A fitted model's guesses for possibly hypothetical materials (not simulated directly).

| crystal | symmetry | system | theory | remark | result |
|---|---|---|---|---|---|
| a-Ca-Zn-B-O-N (cation ratio Ca:Zn:B = 48:42:10, N/(N+O) = 0.41) | - | - | ML-r²SCAN+rVV10 | a learned potential made the glass | energy of formation ΔE_f -1.73 eV atom⁻¹ |
| a-ZnBOx (Zn:B = 71:29) | - | - | ML-r²SCAN+rVV10 | a learned potential made the glass | energy of formation ΔE_f -1.90 eV atom⁻¹ |
| InTcF6 | R3, no. 146 | (10-10) facet, from the bulk band edges | ML-HSE06 | - | ionization energy 8.00 eV |
| Ti4N4PoTe | P2/c, no. 13 | - | ML-HSEsol | - | predicted bandgap energy 0.13 eV |